- rhombohedral Ni3S2 (10-11)/rhombohedral MgPSe3 (0001) stack: ML-r2SCAN+rVV10 (remark: this method failed a lab check) work per unit area to separate the interface into two free surfaces 0.4 J/m²
- tetragonal PdHg (101)/zircon-type HfSiO4 (101) stack: ML-r2SCAN+rVV10 (remark: this method failed a lab check) work per unit area to separate the interface into two free surfaces 1.0 J/m²
- tetragonal LaCuOSe (100)/cubic CdTe (110) stack: ML-r2SCAN+rVV10 (remark: this method failed a lab check) work per unit area to separate the interface into two free surfaces 0.5 J/m²
- Pm-3m TbZn(110) on Fm-3m Ag(111), fit 2: ML-r2SCAN+rVV10 (remark: this method failed a lab check) work per unit area to separate the interface into two free surfaces 2.3 J/m²
- P42/mnm RuO2(110) on P42/mnm MgTa2O6(100): ML-r2SCAN+rVV10 (remark: this method failed a lab check) work per unit area to separate the interface into two free surfaces 1.6 J/m²
- cubic LaPd3 (100)/orthorhombic RuB2 (110) stack, fit 3: ML-r2SCAN+rVV10 (remark: this method failed a lab check) work per unit area to separate the interface into two free surfaces 3.6 J/m²
- tetragonal AcOCl (001)/tetragonal Sr4P2O (001) stack: ML-r2SCAN+rVV10 (remark: this method failed a lab check) work per unit area to separate the interface into two free surfaces 0.4 J/m²
- monoclinic Nb2O5 (100)/kesterite Cu2ZnSnS4 (100) stack: ML-r2SCAN+rVV10 (remark: this method failed a lab check) work per unit area to separate the interface into two free surfaces 0.5 J/m²